Estimates, from a fitted model

Each compound, then its ML-estimated mean atomic volume [Å³/atom]
Al$_{1.96}$Sn$_{0.04}$Mg 18.78
C$_9$F$_4$Li$_4$O 10.82
CoOP (#4) 10.98
Na3InSe3 27.1
AgTbSiS4 21.5
Ba$_4$Ge$_3$Mg$_2$P$_8$ 25.9
PbHO2 (P21/c) 12.45
Na3Cr4F15 12.53
Al$_5$Y 19.25
Na$_{0.08}$Li$_{0.92}$VO$_3$ (#15) 12.18
FK$_2$LuO$_6$Pd$_2$ 14.41
Ge$_2$Hg$_6$O$_7$ (#12) 17.18
Nb$_{1.95}$V$_{0.05}$Cd$_2$O$_7$ 12.57
HS$_9$Sr$_2$V$_3$ 20.3
Co$_3$SnC$_{12}$S$_{0.6}$Cl$_{0.4}$O$_{12}$ 17.46
BBaFSe$_2$ 24.4
CsRb2Ag4Bi7O14 (P-1) 19.39
Ag$_3$CsS$_5$Tb$_2$ (#63) 23.9
GaOPr$_3$ 23.7
TbRh0.8Pd3.2Se12 22.0
As$_2$Na$_3$Pr 24.3
Cl$_7$KMo$_3$ 25.2
MnPH$_6$C$_6$NO$_3$ 11.22
Ba4Sn3O9Cl2 17.49
Dy$_3$O$_9$PS$_4$ 15.11
HgNa$_3$SbSe$_4$ 26.5
CrF$_3$KO$_2$ 15.36
KLuCr2O8 15.03
GaPd$_5$Sn 15.54
Mo$_3$O$_{18}$P$_2$SeSn 13.89
Ni$_2$Se$_4$Si 18.78
AgBi$_2$ITe$_3$ 32.7